Calculated results with some random noise added

4H-SiC, P_Si-V_Si complex
functional: approximate HSE06
remark: P_Si–v_Si can rearrange into a lower defect
E(0/-1) − E_VBM: 1.61 eV

baddeleyite-type HfO2, complex of a Ti_Hf substitution and a F atom at an interstitial site
functional: approximate HSE06
remark: Ti_Hf–F_i can rearrange into a lower defect; F_i can rearrange into a lower defect
binding energy (attraction positive) for Ti_Hf(0) + F_i(-1) → Ti_Hf–F_i(-1): 0.33 eV

wurtzite GaN, N interstitial paired with Fe occupying one Ga site at nearest-neighbour distance
functional: approximate HSE06
pair binding energy at total charge +2: 0.8 eV

beta-Ga2O3 in C2/m, V_Ga defect next to Mg on the Ga sublattice
functional: approximate HSE06
remark: Mg_Ga–v_Ga(+2) can rearrange into a lower defect; the host may rearrange around Mg_Ga–v_Ga(+2); Mg_Ga–v_Ga can rearrange into a lower defect; v_Ga(+2) can rearrange into a lower defect; the host may rearrange around v_Ga(+2); v_Ga can rearrange into a lower defect
pair binding energy for a Fermi level at the host's own trapped hole's level: 0.73 eV

monoclinic ZrO2 in P21/c, substitutional La on the Zr site and a single Si atom replacing Zr side by side
functional: approximate HSE06
remark: some electrons of Si_Zr(-2) may be the host's own
Fermi-level-dependent binding energy at the conduction band's bottom: -0.24 eV